Values estimated by a neural network for materials that may not exist (not calculations):

compound & space group & functional & ε″ (interband, 1 eV) \\
\hline
Zr8Ti4V3N12 & Cm & ML-r2SCAN & 36.4 \\
monoclinic Ni3Ga7 & C2/m & ML-r2SCAN & 39.2 \\
Si3Ru & Pm-3n & ML-r2SCAN & 22.6 \\
Ti4MnAl4Ni7 & P4/mmm & ML-r2SCAN & 25.6 \\
rhombohedral GaPt3Al9 & R32 & ML-r2SCAN & 16.4 \\
tetragonal Sr2ScPt4Si3 & P-4m2 & ML-r2SCAN & 29.7 \\
tetragonal ordered Ba1.5Sr1.5O & I4/mcm & ML-r2SCAN & 16.0 \\
YRh6Ga3Si & P-6m2 & ML-r2SCAN & 38.0 \\
rhombohedral Al2InN & R-3m & ML-r2SCAN & 28.4 \\
rhombohedral La2Ag6Ga & R-3 & ML-r2SCAN & 44.0 \\
SbPtGaAl & R-3m & ML-r2SCAN & 27.1 \\
Th2Sc4GeAs5S2 & Cmm2 & ML-r2SCAN & 8.8 \\
trigonal Mg4Al3Ag2 & P3 & ML-r2SCAN & 68 \\
orthorhombic DyMg9Ag4Pd2 & Pnma & ML-r2SCAN & 40.7 \\
rhombohedral Pt6InGa8 & R-3 & ML-r2SCAN & 17.0 \\
Ba2Pd3PtSn4 & P-4m2 & ML-r2SCAN & 33.7 \\
orthorhombic Ge5RuSn2 & Pbam & ML-r2SCAN & 37.2 \\
tetragonal La2AgIn & P4/mmm & ML-r2SCAN & 35.9 \\
tetragonal MgPd6Al & P4/m & ML-r2SCAN & 34.2 \\
tetragonal Ti2NbAg4Au2In & P4/mmm & ML-r2SCAN & 37.5 \\
tetragonal Sn2ZnPt9 & P4/mmm & ML-r2SCAN & 27.4 \\
rhombohedral La2Sc2C3 & R-3 & ML-r2SCAN & 15.0 \\
cubic IrBe2Al & F-43m & ML-r2SCAN & 10.0 \\
InGaPd4Pt & P-6m2 & ML-r2SCAN & 34.8 \\